Estimates, from a fitted model

Columns: ML-estimated volume per atom [Å³ per atom]; ML-estimated T_m [kelvin]; ML-estimated coefficient of thermal conductivity [W m⁻¹ K⁻¹]
sodium titanium silver sulfide NaTi2AgS5 19.74 1242 0.83
BaH5SeC3O6 11.51 604 1.53
WTe9H6O3 21.6 570 1.21
SrVSO5F 12.82 1196 1.65
Al12Zn3GaPO21 10.62 2050 6.9
La3.4Hg0.6PClO8 (P2_1/c) 15.89 1789 1.46
CuH5C5IClN2 13.52 559 1.77
Ta3H18Pb4Se6S22N2 19.05 637 0.74
Y2CoB6 (Pbam) 10.40 2362 20.1
La3W(FS2)3 19.88 1535 1.35
Nd2SmBi2 31.3 1977 6.9
Si12Zn7 17.78 904 10.6
rubidium hexafluorophosphate 15.03 461 1.50
lithium holmium copper selenide LiHo2CuSe4 22.9 1493 1.37
intermetallic Ce3Co4Pb13 24.4 945 6.5
CuAsH6NO5 9.59 569 1.37